Approximate values: calculated results with some random noise added.

According to approximate HSE06, the ε(+/0) − Ev for Ca incorporated on the La sublattice complexed with the La vacancy (Ca_La–V_La) in rhombohedral perovskite LaAlO3 (remark: the host may rearrange around Ca_La–v_La(+1); a lower state of Ca_La–v_La(+1) may be missing; the host may rearrange around Ca_La–v_La(0)) equals 0.57 eV.
System: monolayer MoSeS stacked on monolayer HfS2 (remark: this method failed a lab check: barrier for holes); functional: approximate r²SCAN+rVV10 with HSE06 band edges; valence-band offset (HfS2 minus MoSeS): about -0.4 eV.
Turning to Fe in place of Ga or In at the interface of In0.25Ga0.75N on GaN(0001) (2.85×10¹⁴ per cm²) (remark: a nearly equal site gives another shift), the approximate r²SCAN interfacial segregation energy relative to bulk GaN amounts to about -0.1 eV.
The approximate r²SCAN data give the barrier to migration along the (0 0 1) plane for O migration by the interstitial mechanism in BN (P63/mmc, hexagonal, charge -2) as 0.4 eV.
The approximate r²SCAN data give the three-dimensional migration energy for the Ga–vacancy pair moving on the Ge sublattice in diamond-cubic Ge (Fd-3m, cubic, 2- charge state, unpaired electrons: 1) (remark: The final single points moved r2SCAN's barrier by -0.14 eV, so it depends on the k-points, or on which electronic state a run finds; At the lowest form or the saddle a carrier is only weakly bound, and spreads over much of the supercell; The program warned of excitonic_instability at the lowest form or on the highest hop, so an electronic state may not be the lowest) as 0.70 eV.
In the approximate r²SCAN with hybrid band edges description of Ta0.8Nd0.2O2.3 in contact with 4H-SiC (remark: a learned potential made the glass; 4f levels left out), the hole barrier height is 2.01 eV.
Note that the approximate HSE06 + spin-orbit coupling conduction-band offset (Cd0.625Mg0.375S minus InP) for the junction between InP and CdxMg1−xS (x = 0.625), (110) orientation, at the in-plane lattice constant of InP (remark: this method failed a lab check: barrier for electrons) is 0.1 eV.
Within approximate r²SCAN with HSE06 band edges, the p-SBH for Hf2Si on Si(001), with segregated Au (remark: this method failed its lab check) comes to about 0.79 eV.
For monolayer PtS2 stacked on monolayer PtTeS (remark: this method failed a lab check: barrier for holes), the valence-band offset (PtTeS minus PtS2) expected from approximate r²SCAN+rVV10 with HSE06 band edges is about 0.15 eV.
The table lists the approximate r²SCAN energy at the top of the highest solute-atom jump for the Cu–vacancy pair moving on the Co sublattice in hcp Co (P63/mmc, hexagonal) as 0.7 eV.
The approximate HSE06 + spin-orbit coupling prediction for the valence-band offset (ZnS0.4375Se0.5625 minus GaAs) of the junction between ZnS1−xSex (x = 0.5625) and GaAs, (110) orientation, at the in-plane lattice constant of GaAs is -1.4 eV.
